Ge<sub>5</sub>SSe<sub>3</sub>Te (110) surface (P1) by ML-r2SCAN+rVV10 -> ionization potential (IP) 5.02 eV
O<sub>8</sub>W<sub>3</sub>Zn<sub>2</sub> (001) surface (C2/m) by ML-r2SCAN -> ionization potential (IP) 4.87 eV
Lu<sub>4</sub>O<sub>25</sub>Ti<sub>8</sub>Y<sub>2</sub> (100) surface (Pbcm) by ML-r2SCAN -> ionization potential (IP) 6.60 eV
Ca<sub>2</sub>Ge<sub>3</sub>O<sub>8</sub> (11-20) surface (P6<sub>3</sub>mc) by ML-r2SCAN+U -> ionization potential (IP) 6.53 eV
BiO<sub>10</sub>Sn (010) surface (Cmc2<sub>1</sub>) by ML-r2SCAN+rVV10 -> ionization potential (IP) 7.30 eV
Cu3Si2Nb2O12 (Pn-3), (100) surface by ML-r2SCAN+U -> ionization potential (IP) 6.75 eV
ordered BiTe<sub>0.5</sub>Se<sub>2.5</sub> (0001) surface (P-3) by ML-r2SCAN -> ionization potential (IP) 5.88 eV
CuF<sub>6</sub>Y (21-31) surface (R-3) by ML-r2SCAN -> ionization potential (IP) 8.77 eV
MnS (P63mc), (11-21) surface by ML-r2SCAN+rVV10 -> ionization potential (IP) 5.74 eV
Ca<sub>3</sub>Hf<sub>5</sub>LiO<sub>21</sub>Ta<sub>3</sub> (150) surface (Cmc2<sub>1</sub>) by ML-r2SCAN -> ionization potential (IP) 6.25 eV
Ac<sub>2</sub>O<sub>7</sub>Th<sub>2</sub> (210) surface (Fd-3m) by ML-r2SCAN+rVV10 -> ionization potential (IP) 4.36 eV
Tl2HfF6 (P-3m1), (01-13) surface by ML-r2SCAN+rVV10 -> ionization potential (IP) 7.77 eV
CdMnS<sub>2</sub> (110) surface (Pna2<sub>1</sub>) by ML-r2SCAN -> ionization potential (IP) 5.98 eV
PtGe11O24 (C2/c), (11-1) surface by ML-r2SCAN -> ionization potential (IP) 7.64 eV
AlMnO<sub>6</sub>Te (110) surface (C2/c) by ML-r2SCAN+U -> ionization potential (IP) 7.16 eV
GaK<sub>3</sub>P<sub>2</sub> (11-1) surface (C2/c) by ML-r2SCAN+rVV10 -> ionization potential (IP) 2.76 eV
Cl<sub>2</sub>HfSe<sub>2</sub> (310) surface (C2/m) by ML-r2SCAN+rVV10 -> ionization potential (IP) 5.88 eV
Ba<sub>2</sub>GeO<sub>2</sub>S<sub>2</sub> (10-1) surface (P2<sub>1</sub>/m) by ML-r2SCAN -> ionization potential (IP) 4.46 eV
CsCu<sub>2</sub>I<sub>3</sub> (010) surface (Cmcm) by ML-r2SCAN+rVV10 -> ionization potential (IP) 4.75 eV
Cd<sub>2</sub>STe<sub>3</sub>Zn<sub>2</sub> (30-1) surface (C2) by ML-r2SCAN+rVV10 -> ionization potential (IP) 5.63 eV
AuIn<sub>3</sub>O<sub>6</sub> (10-1) surface (P-1) by ML-r2SCAN -> ionization potential (IP) 6.52 eV
BaSr2ZnO4 (R3), (11-20) surface by ML-r2SCAN -> ionization potential (IP) 3.29 eV
Be<sub>3</sub>O<sub>4</sub>Zn (01-12) surface (R-3m) by ML-r2SCAN+rVV10 -> ionization potential (IP) 6.38 eV
Bi<sub>2</sub>Cl<sub>3</sub>NbO<sub>4</sub> (12-1) surface (P2<sub>1</sub>/m) by ML-r2SCAN+rVV10 -> ionization potential (IP) 7.54 eV